Predictions of a model fitted to DFT for known or invented materials (not simulated directly)

ML-DFT (r2SCAN) run on protactinium iridium boride PaIr₃B₂ (P6/mmm) finished: plasma frequency = 4.4 eV
ML-DFT (r2SCAN) run on Ca3Pd6PtB2 (R-3m) finished: plasma frequency = 2.8 eV
ML-DFT (r2SCAN) run on YNiZn₄ intermetallic (P6̄m2) finished: plasma frequency = 4.8 eV
ML-DFT (r2SCAN) run on AlZnPt₂Co₂Ti₂ (P4̄m2) finished: plasma frequency = 3.1 eV